{"compound": "cubic Ni20Cr3B6", "space_group": "Fm-3m", "system": "Ni_Cr + Cr_Ni antisite pair, charge: 0", "method": "ML-r²SCAN", "energy to exchange two nearby atoms [eV]": 0.4}
{"compound": "CaCr4CdGe4", "space_group": "P-3", "system": "Ge and Cr on each other's sites, charge: 0", "method": "ML-r²SCAN", "energy to exchange two nearby atoms [eV]": 2.0}
{"compound": "orthorhombic Au3Pd7Zn2Nb", "space_group": "Fmmm", "system": "Zn_Pd + Pd_Zn antisite pair, charge: 0", "method": "ML-r²SCAN", "energy to exchange two nearby atoms [eV]": 0.5}
{"compound": "Ba4As3", "space_group": "I-43d", "system": "Ba and As on each other's sites, charge: 0", "method": "ML-r²SCAN", "energy to exchange two nearby atoms [eV]": 4.1}
{"compound": "orthorhombic CoThY2", "space_group": "Pnma", "system": "Th_Co + Co_Th antisite pair, charge: 0", "method": "ML-r²SCAN", "energy to exchange two nearby atoms [eV]": 2.5}
{"compound": "orthorhombic GaGe2", "space_group": "Cmcm", "system": "Ge_Ga + Ga_Ge antisite pair, charge: 0", "method": "ML-r²SCAN", "energy to exchange two nearby atoms [eV]": 0.4}
{"compound": "cubic GaIn3P4", "space_group": "P-43m", "system": "Ga_In + In_Ga antisite pair, charge: 0", "method": "ML-r²SCAN", "energy to exchange two nearby atoms [eV]": -0.1}
{"compound": "rhombohedral CoSb2Te5", "space_group": "R-3m", "system": "Sb_Co + Co_Sb antisite pair, charge: 0", "method": "ML-r²SCAN+rVV10", "energy to exchange two nearby atoms [eV]": 1.0}